Estimated by a model fitted to DFT

Formula; Case; Functional; Remark; Trap depth E_c − E_t (+1/0) [eV]
3C-CSi; interstitial cobalt paired with boron substituting for silicon; ML-predicted HSE06; shallow levels aren't counted; 0.71